A fitted model's guesses for materials that may not exist (not simulated directly)

Formula; Theory; Remark; Schottky barrier height for electrons [eV]
Cu₃Au(111)–monolayer ZrS₃ interface; ML-r²SCAN+rVV10 with HSE06 band edges; this method failed a lab check; 0.12
monolayer SnSe on Pt(111); ML-r²SCAN+rVV10 with HSE06 band edges; this method failed a lab check; 0.87
monolayer GeSe on Cd(10-10); ML-r²SCAN+rVV10 with HSE06 band edges; this method failed a lab check; 0.76
Os(10-10)–monolayer GaTe interface; ML-r²SCAN+rVV10 with HSE06 band edges; this method failed a lab check; 0.85